Surrogate-model predictions

w-aluminum nitride, complex of interstitial Co and a Ca-on-Al substitution (Co$_{i}$–Ca$_{Al}$)
functional: ML-predicted HSE06 hybrid DFT
remark: shallow levels aren't counted
ε(+2/+1) − E$_v$: 0.79 eV

scandia (space group Ia-3, no. 206), diffusion of interstitial W, bixbyite, q = +2
functional: ML-r2SCAN meta-GGA
migration barrier: 2.41 eV

gallium nitride (space group P6$_3$mc, no. 186), vacancy-assisted diffusion of substitutional Sr on Ga sites, wurtzite, q = -4
functional: ML-HSE06 hybrid DFT
migration barrier: 2.57 eV

HfZrO4 (space group Pc), Te on O's site next to Ti on Hf's site, an ordered alloy
functional: estimated HSE06 hybrid DFT
remark: shallow levels aren't counted
E$_c$ − ε(−1/−2): 0.62 eV

monoclinic hafnia, complex of interstitial Cr and a Si-on-Hf substitution (Cr$_{i}$–Si$_{Hf}$)
functional: ML-estimated HSE06 hybrid DFT
remark: shallow levels aren't counted
ε(+3/+2) − E$_v$: 2.19 eV

4H-SiC (space group P63mc), S on Si's site next to Sn on C's site
functional: ML-HSE06 hybrid DFT
binding energy for Fermi level at the conduction band minimum (> 0 is attractive): 1.26 eV

CdTe (space group F-43m), Mo migration by the vacancy mechanism, zinc-blende, on Cd's site, paired with a vacancy of Cd, charge +2
functional: ML-HSE06 hybrid DFT
migration barrier: 1.77 eV

MgO (space group Fm-3m), Li on Mg's site next to interstitial Be
functional: ML-HSE06 hybrid DFT
binding energy for Fermi level in the middle of the gap (> 0 is attractive): 1.67 eV

diamond-cubic germanium, Sr-vacancy complex (VGe–SrGe)
functional: ML-predicted HSE06 hybrid DFT
remark: shallow levels aren't counted
ε(−1/−2) − E$_v$: 0.54 eV

α-aluminum oxide, complex of a Mg-on-Al substitution and an In-on-Al substitution (MgAl–InAl)
functional: ML-estimated HSE06 hybrid DFT
binding energy for In$_{Al}^{+1}$ + Mg$_{Al}^{+1}$ ⇌ (In$_{Al}$-Mg$_{Al}$)$^{+2}$ (> 0 is attractive): 0.02 eV

quartz-type germania, complex of a C-on-O substitution and a Br-on-O substitution (CO–BrO)
functional: ML-HSE06 hybrid DFT
binding energy for Br$_{O}^{+1}$ + C$_{O}^{+3}$ ⇌ (Br$_{O}$-C$_{O}$)$^{+4}$ (> 0 is attractive): -0.85 eV

alpha-tin monoxide (space group P4/nmm, no. 129), complex of a Na-on-Sn substitution and a Mg-on-Sn substitution (NaSn–MgSn)
functional: ML-predicted HSE06 hybrid DFT
binding energy for Mg$_{Sn}^{0}$ + Na$_{Sn}^{-1}$ ⇌ (Mg$_{Sn}$-Na$_{Sn}$)$^{-1}$ (> 0 is attractive): 0.15 eV

tetragonal rutile tin dioxide, complex of a Hf-on-Sn substitution and a Ga-on-Sn substitution (HfSn–GaSn)
functional: ML-estimated HSE06 hybrid DFT
binding energy for Ga$_{Sn}^{-1}$ + Hf$_{Sn}^{0}$ ⇌ (Ga$_{Sn}$-Hf$_{Sn}$)$^{-1}$ (> 0 is attractive): 0.11 eV

rhombohedral LAO (space group R-3c, no. 167), complex of a Zn-on-Al substitution and a Sn-on-Al substitution (ZnAl–SnAl)
functional: ML-predicted HSE06 hybrid DFT
binding energy for Sn$_{Al}^{0}$ + Zn$_{Al}^{-1}$ ⇌ (Sn$_{Al}$-Zn$_{Al}$)$^{-1}$ (> 0 is attractive): 0.08 eV

monoclinic zirconium dioxide (space group P2$_1$/c, no. 14), complex of a Ta-on-Zr substitution and a Si-on-O substitution (TaZr–SiO)
functional: estimated HSE06 hybrid DFT
remark: shallow levels aren't counted
ε(+5/+3) − E$_v$: 2.57 eV

bixbyite indium(III) oxide (space group Ia-3, no. 206), complex of an In monovacancy and a Zn-on-In substitution (VIn–ZnIn)
functional: ML-estimated HSE06 hybrid DFT
remark: shallow levels aren't counted
ε(−1/−4) − E$_v$: 2.58 eV

beta-gallium(III) oxide, complex of a Li-on-Ga substitution and an As-on-O substitution (LiGa–AsO)
functional: ML-predicted HSE06 hybrid DFT
remark: shallow levels aren't counted
ε(+4/+3) − E$_v$: 1.42 eV

calcium fluoride (space group Fm-3m, no. 225), complex of interstitial O and interstitial H (O$_{i}$–H$_{i}$)
functional: ML-estimated HSE06 hybrid DFT
binding energy for H$_{i}^{+1}$ + O$_{i}^{-2}$ ⇌ (H$_{i}$-O$_{i}$)$^{-1}$ (> 0 is attractive): 2.53 eV

HfSiO4 (space group I41/amd), Al on Si's site next to interstitial O
functional: ML-predicted HSE06 hybrid DFT
binding energy for Al$_{Si}^{-1}$ + O$_{i}^{-2}$ ⇌ (Al$_{Si}$-O$_{i}$)$^{-3}$ (> 0 is attractive): -0.69 eV

disilicon dinitride oxide (space group Cmc2$_1$, no. 36), complex of a Sr-on-Si substitution and a Mg-on-Si substitution (SrSi–MgSi)
functional: surrogate HSE06 hybrid DFT
remark: shallow levels aren't counted
ε(+2/+1) − E$_v$: 0.18 eV

2H-tungsten disulfide, complex of a W monovacancy and a Te-on-S substitution (VW–TeS)
functional: ML-estimated HSE06 hybrid DFT
binding energy for neutral defects (> 0 is attractive): 1.23 eV

beta-silicon nitride (space group P6$_3$/m, no. 176), complex of an As-on-Si substitution and an As-on-Si substitution (AsSi–AsSi)
functional: ML-HSE06 hybrid DFT
binding energy for neutral defects (> 0 is attractive): 2.15 eV

cubic Y2O3 (space group Ia-3), F on O's site next to Sc on Y's site
functional: surrogate HSE06 hybrid DFT
remark: shallow levels aren't counted
ε(−1/−2) − E$_v$: 5.63 eV

GaP (space group F-43m), Na migration by the interstitial mechanism, zinc-blende, charge +1
functional: ML-predicted r2SCAN meta-GGA
migration barrier: 1.02 eV

zinc-blende gallium arsenide (space group F-43m, no. 216), complex of interstitial O and a Cu-on-Ga substitution (O$_{i}$–Cu$_{Ga}$)
functional: surrogate HSE06 hybrid DFT
remark: shallow levels aren't counted
ε(−1/−2) − E$_v$: 0.62 eV

hexagonal lanthana, complex of interstitial Cl and a C-on-O substitution (Cl$_{i}$–C$_{O}$)
functional: surrogate HSE06 hybrid DFT
remark: shallow levels aren't counted
ε(+1/0) − E$_v$: 3.18 eV

tantalum nitride (space group P-6m2, no. 187), vacancy-assisted diffusion of substitutional Br on N sites, WC-type
functional: ML-predicted r2SCAN meta-GGA
migration barrier: 4.75 eV

zinc-blende SiGe, complex of interstitial C and an As-on-Si substitution (C$_{i}$–As$_{Si}$), ordered mixed crystal
functional: ML-estimated HSE06 hybrid DFT
remark: shallow levels aren't counted
ε(0/−1) − E$_v$: 0.66 eV

CuAu-type GaInAs$_2$, complex of interstitial K and a Ga monovacancy (K$_{i}$–V$_{Ga}$), ordered mixed crystal
functional: ML-predicted HSE06 hybrid DFT
binding energy for neutral defects (> 0 is attractive): 1.3 eV

c-silicon, complex of interstitial Fe and a substitutional N atom (Fe$_{i}$–N$_{Si}$)
functional: ML-predicted HSE06 hybrid DFT
binding energy for N$_{Si}^{0}$ + Fe$_{i}^{0}$ ⇌ (N$_{Si}$-Fe$_{i}$)$^{0}$ (> 0 is attractive): 1.31 eV

zirconium silicate (space group I4$_1$/amd, no. 141), complex of interstitial N and a Ge-on-Zr substitution (N$_{i}$–Ge$_{Zr}$)
functional: estimated HSE06 hybrid DFT
remark: shallow levels aren't counted
ε(0/−1) − E$_v$: 3.11 eV

α-quartz SiO2 (space group P3221), B on Si's site next to Te on O's site
functional: ML-estimated HSE06 hybrid DFT
binding energy for B$_{Si}^{+1}$ + Te$_{O}^{+2}$ ⇌ (B$_{Si}$-Te$_{O}$)$^{+3}$ (> 0 is attractive): 4.02 eV